* Gd2O6S [C2/c, #15]: ML-r²SCAN+U (remark: without LO-TO splitting) top zone-centre optical mode 1095 cm^-1
* N2PoZr2(1 1 2) slab [I4/mmm, #139]: ML-r2SCAN workfunction 3.81 eV
* BaRu2Si2(1 0 1) slab [I4/mmm, #139]: ML-r2SCAN workfunction 4.13 eV
* Au6Ga2Sn [C2/m, #12]: ML-r2SCAN Drude plasma energy ħΩ_p 6.29 eV
* Ag(110)–single-layer SnSe interface: ML-r²SCAN+rVV10 with HSE06 band edges (remark: this method failed a lab check) Ec − EF at the interface 0.58 eV
* Ba3PoSe2 [Cc, #9], Po(i) defect, growth conditions giving the lowest defect formation energy: ML-r²SCAN+rVV10 with HSE06 band edges (remark: further charges may be stable) formation energy for EF in the middle of the band gap 1.89 eV
* F7GaSi [P2_1, #4]: ML-r2SCAN effective hole mass 13.0 m0
* AlCuHgO3TeZn [P-1, #2]: ML-r²SCAN+rVV10 B0 53 GPa
* AlTi4N3(0001)/CaTiO3(100): ML-r²SCAN+rVV10 with HSE06 band edges (remark: this method failed a lab check) Ec − EF at the interface 0.11 eV
* Ti3Ir on 3C-SiC(110): ML-r2SCAN γ_int 1.15 J/m2
* CaCs4Ge2Pd5Se12 [Pm, #6]: ML-HSE06 estimated E_gap 1.95 eV
* Ba3Se3Te2Zn(10-10) slab [P6_3/m, #176]: ML-r²SCAN+rVV10 VBM depth below vacuum 3.81 eV